{"formula": "monoclinic Na₃Sr(CO₃)(VO₄)", "sg": "P2₁", "xc": "ML-r²SCAN", "frequency of the most intense IR-active phonon [1/cm]": 1402}
{"formula": "monoclinic Sr₃FeSn₃PbO₈", "sg": "C2", "xc": "ML-r²SCAN", "reflectivity below the band gap": 0.179}
{"formula": "rhombohedral Cs₂Ca₂(CO₃)₃", "sg": "R3", "xc": "ML-r²SCAN", "maximum piezoelectric coupling k² for the thickness mode [%]": 0.21}
{"formula": "a-SbTeSe (atomic ratio Sb:Te:Se = 4:7:89)", "xc": "ML-r2SCAN+rVV10", "remark": "a learned potential made the glass", "mean bond length [angstrom]": 2.430}